Estimated by a model fitted to DFT

| compound | method | remark | work of separation [J/m^2] |
|---|---|---|---|
| TiW(110) [bcc (110)]/MgB2(10-11) stack | ML-predicted r2SCAN+rVV10 | - | 4.2 |
| Ni(110)/LaBi(100) stack | ML-predicted r2SCAN+rVV10 | - | 2.6 |
| Tm(0001)/Ba2CaWO6(101) stack | ML-predicted r2SCAN+rVV10 | this method failed a lab check: work of separation | 2.2 |
| Zr5Si3(10-10)/Ir2P(110) stack | ML-predicted r2SCAN+rVV10 | - | 4.6 |
| I4/mmm Pt2Si(100) on Pmmm KAuO2(010) | ML-predicted r2SCAN+rVV10 | this method failed a lab check: work of separation | 0.5 |
| TbMg(110)/CrB4(100) stack | ML-predicted r2SCAN+rVV10 | - | 3.9 |
| Zr(0001)/cubic perovskite-structured KTaO3(110) | ML-predicted r2SCAN+rVV10 | this method failed a lab check: a work of adhesion's change between two substrates | 2.2 |
| Cd(0001)/Ta-ended TaN(10−11) (tungsten carbide type) | ML-predicted r2SCAN+rVV10 | this method has passed no lab check, and failed one on pairs that react | 2.4 |